Estimates, from a fitted model

Columns: ML-estimated bandgap [eV]; ML-estimated thermal conductivity [W/(cm K)]; ML-estimated volume modulus [GPa]
In₀.₀₂Al₁.₉₈GeTe, 1.62 0.108 56
Li0.2Mg1.8Pb (Fm-3m), 0.11 0.0269 39
Mo3As4Ru3O22, 1.58 0.0369 63
Sr3Mn2Te3S2, 1.70 0.0095 42
KV2PS8, 1.66 0.0141 18
Gd₁.₈Yb₀.₂CoAs₂O₁₂, 3.47 0.0260 78
CsBa₂Mo₃AsO₁₄, 3.55 0.0156 47
Cr(AuS)₂ (I4₁/amd), 1.03 0.0220 78
rubidium trichlorostannate, 3.45 0.0065 17
CSe1.3S0.7, 3.22 0.0334 5.9
Zn₁.₀₆Ag₂.₀₉Sn₀.₀₂₈₅Ge₀.₉₂₁₅Se₄, 1.60 0.0057 51
Bi₁.₈₈Sb₀.₁₂Se₃, 0.52 0.0077 40
K3Na2Yb3B2S10, 2.41 0.0148 38
Bi(DyO2)3, 3.14 0.0161 120
ZnAgVS₄, 1.17 0.0120 40
GeTe₀.₉₉Se₀.₀₁, 0.64 0.0173 36
Li₂GeO₂.₇₆Te₀.₂₄, 4.01 0.0341 66
CsCe₂CuS₄, 1.80 0.0100 43
GaSeF, 2.82 0.0378 41
Ba₃SrLi₃Sn₂As₅, 0.67 0.0130 42
AlV₄Se₈, 0.18 0.0202 90
KLi₂GaS₃, 3.85 0.0189 31
Ce₀.₉₅Gd₀.₀₅O₂ (P4/nmm), 3.20 0.093 200
WSn₃O₈, 2.96 0.057 140